Learned estimates of DFT results for real and hypothetical materials:

When CoCO3 (R-3c) is calculated with ML-r²SCAN+U and HSE06, the high-frequency relative permittivity is 3.29. We ran ML-r²SCAN with HSE06 band edges on Pd3B on diamond(111) (remark: this method failed a lab check) and found that its n-type barrier height is 4.24 eV.